Surrogate-model predictions

With surrogate HSE06, we obtain for the Sn_Hf-v_Hf associate in ferroelectric orthorhombic HfO2 (remark: shallow levels aren't counted) a charge-state transition level (−2/−4) referenced to the VBM of 2 eV.
With ML-predicted HSE06, we obtain for the Al_Ge-In_Ge associate in Ge-I (remark: shallow levels aren't counted) a charge-state transition level (−1/−2) referenced to the VBM of 0.37 eV.
With ML-estimated HSE06, we obtain for the Ti_Zr-Zr_O associate in monoclinic ZrO2 (remark: shallow levels aren't counted) a charge-state transition level (+2/+1) referenced to the VBM of 3.49 eV.
Calculations on the W_Ge-Cr_i associate in rutile GeO2 (No. 136) with ML-HSE06 (remark: shallow levels aren't counted) yield a charge-state transition level (+4/+3) referenced to the VBM of 1.71 eV.
With ML-HSE06, we obtain for the Te_Si-Cr_i associate in diamond cubic Si (remark: shallow levels aren't counted) a charge-state transition level (+2/+1) referenced to the VBM of 0.47 eV.
Calculations on the Si_B-Na_i associate in c-BN with ML-HSE06 (remark: shallow levels aren't counted) yield a charge-state transition level (+2/+1) referenced to the VBM of 4.33 eV.
With surrogate HSE06, we obtain for the Sn_Si-v_Si associate in low quartz (SiO2) (remark: shallow levels aren't counted) a charge-state transition level (0/−1) referenced to the VBM of 3.19 eV.
Calculations on Ga on P's site next to Hf on In's site in zinc-blende InP (F-43m) with surrogate HSE06 (remark: shallow levels aren't counted) yield a charge-state transition level (+2/+1) referenced to the VBM of 0.18 eV.
With surrogate HSE06, we obtain for the Be_In-Be_In associate in bixbyite In2O3 (remark: shallow levels aren't counted) a charge-state transition level (+1/0) referenced to the VBM of 1.02 eV.
With surrogate HSE06, we obtain for the Hf_Ca-Cl_i associate in fluorite CaF2 (remark: shallow levels aren't counted) a charge-state transition level (+2/+1) referenced to the VBM of 3.22 eV.
With ML-HSE06, we obtain for I on C's site next to interstitial N in 4H-SiC (P63mc) (remark: shallow levels aren't counted) a charge-state transition level (+1/0) referenced to the VBM of 2.28 eV.
Calculations on the Br_O-Mg_Ti associate in anatase TiO2 with ML-predicted HSE06 (remark: shallow levels aren't counted) yield a charge-state transition level (+1/−1) referenced to the VBM of 1.35 eV.
Calculations on the In_Sn-Y_Sn associate in rutile SnO2 with surrogate HSE06 (remark: shallow levels aren't counted) yield a charge-state transition level (+1/0) referenced to the VBM of 0.33 eV.
With ML-estimated HSE06, we obtain for the Li_Ti-Si_Sr associate in tetragonal SrTiO3 (remark: shallow levels aren't counted) a charge-state transition level (−1/−3) referenced to the VBM of 3.19 eV.
Calculations on Si on N's site next to a vacancy of N in wurtzite GaN (P63mc) with ML-predicted HSE06 (remark: shallow levels aren't counted) yield a charge-state transition level (+3/+2) referenced to the VBM of 0.11 eV.
Calculations on the Ge_Si-K_i associate in β-Si3N4 with ML-estimated HSE06 (remark: shallow levels aren't counted) yield a charge-state transition level (−1/−3) referenced to the VBM of 5.77 eV.